Machine-learning estimates, not calculations

| crystal | space group | case | method | stabilization energy of the pair in Y_Hf(-1) + Cr_i(0) → Y_Hf–Cr_i(-1) [eV] |
|---|---|---|---|---|
| monoclinic HfO2 | P21/c | Y_Hf-Cr_i complex | ML-HSE06 | 0.2 |